Learned estimates of DFT results for possibly hypothetical materials (not simulated directly).

According to ML-DFT-r2SCAN, Zn3SeS2 (space group Cc) has an electronic part of the relative permittivity (ε_el) of 5.77.
At the ML-r2SCAN+D3 level, Se-Ge-S-Sb glass (29 at.% Ge, 22 at.% S and 7 at.% Sb, balance Se) (remark: a learned potential made the glass) shows an energy of formation (E_form) of -0.21 eV/atom.
According to ML-DFT-r2SCAN, amorphous Si68Y32 oxide (remark: a learned potential made the glass) has an energy of formation (E_form) of -3.19 eV/atom.
At the ML-r2SCAN+rVV10 level, Fm-3m RbF(100) on Cmc21 Si2N2O(110) (remark: this method failed a lab check) shows a work of separation per unit area of 1.35 J m-2.
According to ML-r2SCAN with hybrid band edges, a-Al0.6Hf0.4O1.24N0.31/4H-SiC (remark: a learned potential made the glass; this method failed a lab check) has a conduction band offset (Al0.6Hf0.4O1.24N0.31 relative to 4H-SiC) of 0.71 eV.
According to ML-DFT-r2SCAN, the (100) A-site-ordered perovskite CaCu3Ru4O12 surface has a H2O adsorption energy (r2SCAN) of -1.13 eV.
At the ML-DFT-r2SCAN level, the (331) Th7TiN8H8 surface (space group F-43m) shows a specific surface energy of 1.11 J m-2.
At the ML-DFT-r2SCAN level, RaCd9B4Se6S10 (space group Pmn2_1) shows a bulk modulus of 50.4 GPa.
According to ML-DFT-r2SCAN, the Y_Ti–Ti_Y double antisite in Ti5Y3N8 (space group R-3m) (charge: 0) has a swap energy ΔE_swap for two nearby atoms of -0.20 eV.
At the ML-r2SCAN+rVV10 level, amorphous Si70La14Ti11Ba5 oxynitride with 40% N (remark: a learned potential made the glass) shows a modulus of elasticity in tension of 112 GPa.
According to ML-DFT-r2SCAN, K2V2O6·H2O (space group Pbcm) has a hole effective mass of 13.9 m₀.
At the ML-r2SCAN+rVV10 with HSE06 band edges level, the RuS2 (100)/BaZrO3 (100) heterojunction shows a valence band lineup (RuS2 measured from BaZrO3) of 0.20 eV.
According to ML-r2SCAN+rVV10, Ca2Sr2SiTe2 (space group P2_1/m) has a bulk modulus of 35.3 GPa.
At the ML-r2SCAN+rVV10 level, Sr2GeSiAs4 (space group I-4) shows an isotropic average of the lattice thermal conductivity tensor at 300 K without isotopic disorder (phonon Boltzmann equation, r2SCAN meta-GGA) of 0.77 W/mK.
At the ML-r2SCAN+rVV10 level, NiTe2/1L HfS2 shows a work of adhesion W_adh for rigid separation of 0.28 J m-2.
According to ML-DFT-HSE06, La2CaO4 (space group Cmce) has an electronic part of the relative permittivity (ε_el) of 3.88.
According to ML-DFT-r2SCAN, CaZnO2 (space group Pnma) has an electronic part of the relative permittivity (ε_el) of 4.02.
According to ML-DFT-r2SCAN, Mg3Te2 (space group I4132) has a predicted E_gap of 0.32 eV.
According to ML-r2SCAN+rVV10, hafnium silicon aluminum oxide glass (Si/(Hf+Si+Al) = 0.18, Al/(Hf+Si+Al) = 0.16) (remark: a learned potential made the glass) has a modulus of elasticity in tension of 133 GPa.
According to ML-r2SCAN+rVV10, H16C13IN (space group P63/mcm) has a predicted E_gap of 3.02 eV.
At the ML-DFT-r2SCAN level, S in the W matrix (T = 600 K) shows a free energy of solute segregation to grain boundaries of -2.93 eV.
At the ML-DFT-HSE06 level, Cu(HSO3)2 (space group P21/c) shows an electronic part of the relative permittivity (ε_el) of 2.70.
According to ML-r2SCAN+rVV10, Na2PaPuTe4 (space group P31m) has a shear elastic modulus of 17.3 GPa.
According to ML-DFT-r2SCAN, K2ScSi4O10F (space group I4/m) has an electronic part of the relative permittivity (ε_el) of 2.44.
At the ML-DFT-HSE06 level, Li2W3Se4 (space group R-3) shows a predicted E_gap of 2.02 eV.
According to ML-r2SCAN+rVV10 with HSE06 band edges, the CaPtF6 (01-12)/trigonal SiO2 (01-11) heterojunction has a valence band lineup (CaPtF6 measured from SiO2) of 0.16 eV.
At the ML-HSE06 with spin–orbit coupling level, the AlAs1−xSbx (x = 0.375)/AlAs0.3125P0.375Sb0.3125 interface, (001) orientation, at the in-plane lattice constant of In0.375Ga0.625As (remark: this method failed a lab check) shows a conduction band lineup (AlAs0.3125P0.375Sb0.3125 measured from AlAs0.625Sb0.375) of -0.22 eV.
At the ML-r2SCAN+rVV10 level, Fr3CsRb4Os4Br24 (space group P2/c) shows an E_form of -1.09 eV/atom.
At the ML-DFT-r2SCAN level, Rb3TaF8 (space group P6_3mc) shows a shear elastic modulus of 11.2 GPa.
At the ML-r2SCAN+D4 level, the (101) ZrO2 surface (space group P-4) shows a VBM depth below vacuum of 7.19 eV.
According to ML-r2SCAN with HSE06 band edges, HfIr3 on O-terminated diamond(111) (remark: this method failed a lab check) has an electron Schottky barrier of 3.90 eV.
According to ML-DFT-r2SCAN, ZnRh2Ge2 (space group I4/mmm) has a shear elastic modulus of 42.6 GPa.